Machine-learning estimates (not simulated directly):

Calculations on a-Al0.59Ge0.41O1.304N0.267 with ML-r2SCAN (remark: a learned potential made the glass) yield an ε(0) of 9.3. Calculations on Zr3Sc3Si3Ni2Ir in P31m with ML-HSE06 yield an estimated band gap of 0.08 eV.